Machine-learning estimates, not calculations

Q: What does ML-r2SCAN+rVV10 give for P-6m2 MoC(10-10) on P21/c Pd7Se2(001)?
A: The work of separation is 3.22 J/m².

Q: What does ML-r2SCAN+rVV10 give for bcc Nb(110) on top of tetragonal Sr₄P₂O(110) (remark: this method failed a lab check: work of separation)?
A: The work of separation is 1.12 J/m².

Q: What does ML-r2SCAN+rVV10 give for C2/m CuAl(001) on I4/mcm Co2B(101)?
A: The work of separation is 3.91 J/m².

Q: What does ML-r2SCAN+rVV10 give for hexagonal Ta₄AlC₃(0001) on top of orthorhombic AlGaN₂(100) [wurtzite (11-20)] (remark: this method failed a lab check: work of separation)?
A: The work of separation is 3 J/m².

Task: estimate the ML-r2SCAN+rVV10 result for R-3m Pt2Te3(0001) on P63/m Nb3Se4(11-20).
Answer: work of separation 0.31 J/m²

Q: What does ML-r2SCAN+rVV10 give for tetragonal CdSnAs₂(101) on top of TiO₂(110) [P4₂/mnm]?
A: The work of separation is 0.39 J/m².

Q: What does ML-r2SCAN+rVV10 give for fcc Th(110) on top of cubic InP(100) (remark: this method failed a lab check: work of separation)?
A: The work of separation is 3.08 J/m².

Q: What does ML-r2SCAN+rVV10 give for orthorhombic Y₃Ge₄(001) on top of CsCl-type PrHg(110)?
A: The work of separation is 1.72 J/m².

Q: What does ML-r2SCAN+rVV10 give for cubic ScAl₃(110) on top of hexagonal Ta₂GaC(0001)?
A: The work of separation is 3.65 J/m².

Q: What does ML-r2SCAN+rVV10 give for tetragonal NbAs(001) on top of rhombohedral Th₃N₄(011̄5) (remark: this method failed a lab check: work of separation)?
A: The work of separation is 2.22 J/m².

Q: What does ML-r2SCAN+rVV10 give for cubic ZrRh₃(111) on top of cubic V₃Ge(100)?
A: The work of separation is 4.51 J/m².

Q: What does ML-r2SCAN+rVV10 give for tetragonal CoPt(100) on top of GaSe(0001) [P6₃/mmc] (remark: this method failed a lab check: work of separation)?
A: The work of separation is 0.93 J/m².